Estimated by a model fitted to DFT

crystal; case; theory; remark; double donor level (2+/+) above Ev [eV]
aluminum nitride; Ca_Al–Ni_i; ML-estimated HSE06; shallow levels aren't counted; 0.15